Machine-learning estimates, not calculations

compound & symmetry & system & functional & result \\
\hline
monoclinic ZrO2 & - & S on the O sublattice and a single Si atom replacing O side by side & ML-estimated HSE06 & binding energy (positive if they attract) (S_O(0) + Si_O(-2) → S_O–Si_O(-2)) 0.37 eV \\
low quartz (SiO2) & - & nearest-neighbour configuration of an interstitial Li atom and F at a site normally held by O & ML-estimated HSE06 & binding energy (Fermi level at the conduction band's bottom) -0.03 eV \\
4H-SiC & - & Sc_Si-Zn_Si complex & ML-HSE06 & binding energy at E_F = the conduction band's bottom -0.9 eV \\
HfO2 & Pca21 & complex of a lithium atom occupying a hafnium site and a nitrogen atom occupying an oxygen site & ML-HSE06 & binding energy (positive if they attract) (Li_Hf(-3) + N_O(+3) → Li_Hf–N_O(0)) 3.28 eV \\
wurtzite GaN & P63mc & complex of the F-on-N substitution and a single Be interstitial at nearest-neighbour separation & ML-estimated HSE06 & binding energy (Fermi level at the conduction band's bottom) 1.22 eV \\
sinoite (Si2N2O) & - & Lu on Si's site next to interstitial N & ML-estimated HSE06 & complex binding energy with E_F at the conduction band's bottom -0.91 eV \\
rutile GeO2 & - & Zn at a site normally held by Ge as a nearest neighbour of a vacancy left by a missing Ge atom & ML-predicted HSE06 & equilibrium binding energy at the valence band's top 1.64 eV \\
diamond-cubic Ge & Fd-3m & complex of a C_i interstitial and a Li atom at an interstitial site & surrogate HSE06 & neutral complex dissociation energy 1.03 eV \\
rock-salt MgO & - & Cl_O substitution next to substitutional Sc on the Mg sublattice & ML-HSE06 & binding energy of the +2 complex -0.59 eV \\
silicon & - & Pd at a site normally held by Si directly beside substitutional B on the Si site & surrogate HSE06 & reaction energy gain for B_Si(-1) + Pd_Si(+2) → B_Si–Pd_Si(+1) 0.71 eV \\
2H-MoS2 & - & substitutional Te on the S site directly beside the I_S substitutional defect & ML-predicted HSE06 & binding energy for all-neutral constituents -0.11 eV \\
alpha-Al2O3 & - & La_Al-Fe_i complex & ML-predicted HSE06 & pair binding energy at total charge +1 0.26 eV \\
2H-WS2 & P63/mmc & substitutional B on the W sublattice paired with Ti substituting for W & ML-predicted HSE06 & E_B (neutral) 0.47 eV \\
hexagonal La2O3 & - & Mo substituting for La and the As-on-O substitution on neighbouring sites & ML-HSE06 & binding energy for As_O(+5) + Mo_La(+3) → As_O–Mo_La(+8) -0.87 eV \\
Hf0.5Zr0.5O2 in hafnia's polar orthorhombic form, with Hf and Zr in alternate (001) planes & - & substitutional Zn on the Hf site immediately neighbouring one Sr atom in place of a host Zr atom & ML-estimated HSE06 & binding energy at E_F = the host's own trapped hole's level 0.86 eV \\
zinc-blende InP & F-43m & nearest-neighbour configuration of As at a site normally held by In and C occupying one In site & surrogate HSE06 & fixed-charge binding energy (q = +3) -0.08 eV \\
β-Si3N4 & - & As on Si's site next to a vacancy of Si & ML-HSE06 & pair binding energy (As_Si(+1) + v_Si(0) → As_Si–v_Si(+1)) 0.49 eV \\
rutile TiO2 & - & single Cu interstitial immediately neighbouring the Cl_i defect & surrogate HSE06 & charge-conserving binding energy for Cl_i(+1) + Cu_i(+3) → Cl_i–Cu_i(+4) 0.25 eV \\
zinc-blende GaAs & - & nearest-neighbor pair of W substituting for Ga and As at a Ga site & ML-HSE06 & association energy for As_Ga(0) + W_Ga(-1) → As_Ga–W_Ga(-1) 0.4 eV \\
cubic BN & - & first-neighbour pair formed by an extra Ni atom between lattice sites and the N vacancy & ML-predicted HSE06 & binding energy associated with v_N(0) + Ni_i(0) → v_N–Ni_i(0) 4.07 eV \\
cubic In2O3 & - & Br occupying one O site adjacent to Be occupying one In site & ML-predicted HSE06 & binding energy (positive if they attract) (Be_In(-1) + Br_O(+1) → Be_In–Br_O(0)) 1.43 eV \\
monoclinic Ga2O3 & - & substitutional Zr on the Ga site with an extra Li atom between lattice sites as its nearest neighbour & ML-HSE06 & energy released by the reaction Zr_Ga(+1) + Li_i(+1) → Zr_Ga–Li_i(+2) -0.39 eV \\
wurtzite AlN & - & first-neighbour pair formed by a single Co interstitial and Li on the Al sublattice & ML-HSE06 & defect-pair binding energy for Li_Al(-1) + Co_i(+2) → Li_Al–Co_i(+1) 2.8 eV \\
InGaZnO4 & P2/m & nearest-neighbor pair of interstitial Fe and an Y atom occupying a Ga site, an ordered alloy & ML-estimated HSE06 & energy released by the reaction Y_Ga(0) + Fe_i(0) → Y_Ga–Fe_i(0) 0.19 eV \\
tetragonal SrTiO3 & I4/mcm & one Y atom in place of a host Sr atom directly beside a single As atom replacing Sr & ML-estimated HSE06 & complex binding energy, As_Sr(+1) + Y_Sr(+1) → As_Sr–Y_Sr(+2) 0.01 eV \\
cubic Y2O3 & Ia-3 & interstitial F next to interstitial Na & ML-estimated HSE06 & binding energy (positive if they attract) (Fermi level at the conduction band's bottom) 0.11 eV \\
B3 AlAs & - & Hf on Al's site next to Si on As's site & ML-estimated HSE06 & binding energy at E_F = the valence band's top 0.57 eV \\
c-BAs & - & single Mn interstitial next to the F-on-As substitution & estimated HSE06 & binding energy of the pair in charge state -1 2.21 eV \\
cubic CaF2 & - & Hf substituting for Ca with substitutional Zn on the Ca site as its nearest neighbour & ML-predicted HSE06 & defect-pair binding energy for Hf_Ca(+2) + Zn_Ca(0) → Hf_Ca–Zn_Ca(+2) 0.38 eV \\
ceria (CeO2) & Fm-3m & one C atom in place of a host O atom and an interstitial H atom on neighbouring sites & surrogate HSE06 & binding energy associated with C_O(+2) + H_i(+1) → C_O–H_i(+3) 0.65 eV \\
C & Fd-3m & interstitial Mn beside Ti at a C site & ML-estimated HSE06 & binding energy (positive if they attract) (Fermi level at mid-gap) 1.48 eV \\
zinc-blende CdTe & - & nearest-neighbor pair of a sulfur atom occupying a tellurium site and hafnium at a cadmium site & ML-HSE06 & binding energy (attraction positive) for Hf_Cd(+2) + S_Te(0) → Hf_Cd–S_Te(+2) 0.01 eV \\